{"formula": "Co (10-10)–monolayer arsenene interface", "xc": "ML-r2SCAN+rVV10 with HSE06 band edges", "remark": "this method failed a lab check", "n-SBH [eV]": 0.82}
{"formula": "Ba2Ag2NiO2Se2", "sg": "I4/mmm", "xc": "ML-hybrid DFT (HSE06)", "optical permittivity ε_opt": 6.32}
{"formula": "(001)-oriented Co4Sc3P4 surface", "sg": "Immm", "xc": "ML-r2SCAN+rVV10", "work function [eV]": 3.22}
{"formula": "Fe4Zn2Al4CN", "sg": "P2", "xc": "ML-DFT (r2SCAN)", "remark": "without LO-TO splitting", "maximum zone-center phonon frequency (no LO-TO splitting) [cm⁻¹]": 835}
{"formula": "In0.9375Ga0.0625As0.75Sb0.25/AlSb heterostructure (substrate: GaSb(110))", "xc": "ML-HSE06 + spin-orbit coupling", "remark": "this method failed a lab check", "ΔEc (AlSb relative to In0.9375Ga0.0625As0.75Sb0.25) [eV]": 1.30}
{"formula": "amorphous Si48Ge39Mg13 oxide", "xc": "ML-DFT (r2SCAN)", "remark": "a learned potential made the glass", "zero-frequency dielectric constant": 5.43}
{"formula": "Ir0.09375Ge0.90625/GaAs0.75Sb0.25 heterostructure (substrate: Si0.75Ge0.25(001))", "xc": "ML-HSE06 + spin-orbit coupling", "remark": "this method failed a lab check", "ΔEv (Ir0.09375Ge0.90625 relative to GaAs0.75Sb0.25) [eV]": 0.18}
{"formula": "SnNiCa", "sg": "F-43m", "xc": "ML-r2SCAN+rVV10", "E_form [eV/atom]": -0.33}
{"formula": "Ge35Sb21Se24S20 glass", "xc": "ML-r2SCAN+D3", "remark": "a learned potential made the glass", "predicted energy gap excluding band tails [eV]": 1.29}
{"formula": "ZrMgSr2S5", "sg": "Cmc21", "xc": "ML-r2SCAN+rVV10", "remark": "without LO-TO splitting", "maximum zone-center phonon frequency (no LO-TO splitting) [cm⁻¹]": 425}
{"formula": "Y2Zr3", "sg": "I4/mmm", "xc": "ML-DFT (r2SCAN)", "predicted energy band gap [eV]": 0.00}
{"formula": "IrIn2Si3", "sg": "Fddd", "xc": "ML-r2SCAN+rVV10", "E_form [eV/atom]": -0.18}
{"formula": "largely disordered RuSr deposited on amorphous ZrO2", "xc": "ML-DFT (r2SCAN)", "remark": "a learned potential made the glass; this method failed a lab check", "metal gate effective work function [eV]": 3.50}
{"formula": "Ru9Pd2Pt", "sg": "P4/mmm", "xc": "ML-hybrid DFT (HSE06)", "predicted energy band gap [eV]": 0.00}
{"formula": "TiCo4Bi2Pb", "sg": "Fm-3m", "case": "(111) surface", "xc": "ML-DFT (r2SCAN)", "work function [eV]": 4.18}
{"formula": "Hf15SiO32", "sg": "P1", "xc": "ML-hybrid DFT (HSE06)", "optical permittivity ε_opt": 4.20}
{"formula": "Ni (111)/rhombohedral perovskite-type LaAlO3 (11−20) interface", "xc": "ML-r2SCAN+rVV10", "remark": "this method failed a lab check", "work of separation (WoS) [J/m²]": 1.47}
{"formula": "Hf (0001)–monolayer SnS interface", "xc": "ML-r2SCAN+rVV10 with HSE06 band edges", "remark": "this method failed a lab check", "n-SBH [eV]": 1.08}
{"formula": "V2Co2O7", "sg": "Fdd2", "xc": "ML-hybrid DFT (HSE06)", "predicted energy band gap [eV]": 3.31}
{"formula": "(0001)-oriented In5Zn8Hf5 surface", "sg": "R-3", "xc": "ML-DFT (r2SCAN)", "CO adsorption energy (r2SCAN) [eV]": -2.07}
{"formula": "YC2O6", "sg": "I-42d", "xc": "ML-DFT (r2SCAN)", "predicted energy band gap [eV]": 0.00}
{"formula": "TmLuO2(O2)", "sg": "P21/m", "case": "(10-1) surface", "xc": "an ML model of the study of adsorption in HSE06+D4 (starting from r2SCAN's structures)", "OH adsorption energy (HSE06+D4) [eV]": 1.40}
{"formula": "amorphous Si50Y41Al9 oxynitride with 27% N", "xc": "an ML model of a learned potential", "dens. [g/cc]": 3.86}
{"formula": "K2LiAlP2", "sg": "Ibam", "xc": "ML-r2SCAN+rVV10", "electron band mass [m_e]": 0.63}
{"formula": "NbN (100)–monolayer PtS2 interface", "xc": "ML-r2SCAN+rVV10", "energy per unit area to separate the interface into unrelaxed slabs [J/m²]": 1.98}
{"formula": "(001)-oriented Ru6UTm5 surface", "sg": "Immm", "xc": "ML-DFT (r2SCAN)", "H2O adsorption energy (r2SCAN) [eV]": -0.86}
{"formula": "ZrW deposited on amorphous SiO2", "xc": "ML-DFT (r2SCAN)", "remark": "a learned potential made the glass", "work per unit area to separate the interface without relaxation [J/m²]": 2.78}
{"formula": "(0001)-oriented Hg7Ti6Zr6Li7N6 surface", "sg": "P-3", "xc": "ML-DFT (r2SCAN)", "work function [eV]": 3.35}
{"formula": "Fm-3m Na2O(111) on I41/amd CaCrO4(100)", "xc": "ML-r2SCAN+rVV10", "remark": "this method failed a lab check", "work of interfacial separation [J/m²]": 0.51}
{"formula": "Ta2N", "sg": "Pnnm", "xc": "ML-PBEsol + spin-orbit coupling", "ρ(300 K) [μΩ·cm]": 22.9}
{"formula": "In5MgS8", "sg": "F-43m", "xc": "ML-DFT (PBEsol)", "ρ(300 K) [μΩ·cm]": 79}
{"formula": "Ti3Y4Se10S3", "sg": "Pna21", "xc": "ML-r2SCAN+rVV10", "direction-averaged coefficient of linear thermal expansion (CLTE) at 300 K [ppm/K]": 12.3}